Properties predicted by machine learning for known or invented materials:

Zn3OsO6 in Ia-3 | ML-r2SCAN | maximum magnetic moment on an individual atom: 0.9 μ_B
CeHf4Al in Cmmm | ML-r2SCAN | maximum magnetic moment on an individual atom: 0.7 μ_B